| formula | space group | theory | estimated volume deformation potential of the minimum direct band gap [eV] |
|---|---|---|---|
| ScAlSiO₅ | C2 | ML-r2SCAN meta-GGA | -3.24 |
| BaTiF₆ (barium titanium fluoride) | R3̄m | ML-r2SCAN meta-GGA | -0.50 |
| YMn₂BO₇ | P4mm | ML-r2SCAN+U | -5.04 |
| CaAl₂TiO₆ (calcium aluminum titanium oxide) | C2/c | ML-r2SCAN meta-GGA | -2.05 |
| BaB₂Te₄ | R3̄ | ML-r2SCAN meta-GGA | 1.69 |
| Mn₂OF₃ | Amm2 | ML-r2SCAN+U | 2.00 |
| Ga₄Ni₂Sn₃Te₆Se₁₈ | P1̄ | ML-r2SCAN+rVV10 | 0.98 |